Task: estimate the ML-r²SCAN+U and HSE06 result for MnCr2Sn3C6O18 (Pmn21).
Answer: optical permittivity ε_opt 3.3

Q: What does ML-hybrid DFT (HSE06) give for Ge on P's site in SrCaP2 (P-62m) (remark: further charges may be stable)?
A: The transition level ε(+1/0) measured from the VBM is 0.1 eV.

Q: What does ML-DFT (PBEsol) give for Hf2Al6Fe3GeN6 (P4/m)?
A: The modulus of elasticity in shear is 119 GPa.

Task: estimate the ML-r²SCAN with hybrid band edges result for amorphous Ti0.5Zr0.5O1.71N0.19 on Ge (remark: a learned potential made the glass; this method failed a lab check).
Answer: conduction-edge offset (barrier for electrons) 1.3 eV